Within ML-HSEsol, HgAl2Se4 (space group I-4, No. 82) is found to have an electronic contribution to the dielectric constant of 6.17. SrCu2SnSe4 (space group I-4, No. 82) was studied in ML-HSE, where its electronic contribution to the dielectric constant equals 7.85. Within ML-HSE, Ca2MgSe3 (space group Immm) is found to have an electronic contribution to the dielectric constant of 5.31. Zn2FeUO6 (space group P1, No. 1) was studied in ML-r²SCAN+U and HSE06, where its electronic contribution to the dielectric constant equals 4.83. Within ML-r²SCAN and HSE06, Co3Ag2P4O14 (space group P1, No. 1) is found to have an electronic contribution to the dielectric constant of 3.04. Within ML-r²SCAN, Ba3B2P4 (space group C2/c, No. 15) is found to have an electronic contribution to the dielectric constant of 6.91. Within ML-HSE, SrTiGeO5 (space group Cmm2, No. 35) is found to have an electronic contribution to the dielectric constant of 3.92. Rb2SrNbSe4 (space group Fddd, No. 70) was studied in ML-r²SCAN and r²SCAN+rVV10, where its electronic contribution to the dielectric constant equals 4.28. Within ML-r²SCAN, Ca4Nb2O9 (space group P-3c1) is found to have a r2SCAN high-frequency relative permittivity of 3.78. Within ML-PBE0, Zn3Si6O7(CN2)2N4 (space group P1, No. 1) is found to have an electronic contribution to the dielectric constant of 2.77. ZrOS (space group P4/nmm, No. 129) was studied in ML-HSE06, on the structure from r²SCAN, where its ε∞ (HSE06) equals 8.3. Li2Zn2HgAs3Cl5 (space group P2/c, No. 13) was studied in ML-r²SCAN, where its electronic contribution to the dielectric constant equals 4.70. Ba17Ta4Mo3O36 (space group C2221) was studied in ML-HSE, where its electronic contribution to the dielectric constant equals 3.82. Within ML-r²SCAN, Sr6CdTi(BO3)6 (space group R-3, No. 148) is found to have an electronic contribution to the dielectric constant of 3.28. V2MoO8 (space group C222_1, No. 20) was studied in ML-r²SCAN, where its electronic contribution to the dielectric constant equals 5.75. Ra3PdAl10O20 (space group C2/m) was studied in ML-HSE, where its electronic contribution to the dielectric constant equals 3.18. Na2CdSe2 (space group Ibam, No. 72) was studied in ML-r²SCAN, where its r2SCAN high-frequency relative permittivity equals 4.75. Within ML-r²SCAN, Na7TaO6 (space group R3, No. 146) is found to have an electronic contribution to the dielectric constant of 2.87. AlUO3 (space group P-1, No. 2) was studied in ML-r²SCAN+U and HSE06, where its electronic contribution to the dielectric constant equals 4.67. AlCoO3 (space group P2_1, No. 4) was studied in ML-r²SCAN+U and HSE06, where its electronic contribution to the dielectric constant equals 4.78. RhSnTe (space group C2/m, No. 12) was studied in ML-r²SCAN, where its electronic contribution to the dielectric constant equals 25.3. La2YAlTe6 (space group Cmc21) was studied in ML-r²SCAN and r²SCAN+rVV10, where its electronic contribution to the dielectric constant equals 8.1. NH4ZnBr3 (space group P1, No. 1) was studied in ML-r²SCAN, where its r2SCAN high-frequency relative permittivity equals 3.03. Within ML-r²SCAN, Mg7Be15In2Te24 (space group P1, No. 1) is found to have a r2SCAN high-frequency relative permittivity of 7.14. Sr9CdGa3P11 (space group P-1, No. 2) was studied in ML-r²SCAN, where its electronic contribution to the dielectric constant equals 8.4. Within ML-r²SCAN+U and HSE06, Gd2InAg3S6O24 (space group P21/c) is found to have an electronic contribution to the dielectric constant of 2.80. Within ML-r²SCAN, La2Ag4Te4S4O27 (space group P-1, No. 2) is found to have a r2SCAN high-frequency relative permittivity of 3.61. Sr2As2O7 (space group P-1, No. 2) was studied in ML-r²SCAN, where its electronic contribution to the dielectric constant equals 2.96. Within ML-HSE, NaGdHgF6 (space group P3, No. 143) is found to have an electronic contribution to the dielectric constant of 2.58. BaMn4Cr2S8 (space group Pccm, No. 49) was studied in ML-HSE, where its electronic contribution to the dielectric constant equals 6.73. Within ML-HSE06, on the structure from r²SCAN+U, ZrBi2O6 (space group Cm, No. 8) is found to have an ε∞ (HSE06) of 5.32. Ra3(BO3)As (space group P6_3/mmc, No. 194) was studied in ML-r²SCAN, where its r2SCAN high-frequency relative permittivity equals 4.95.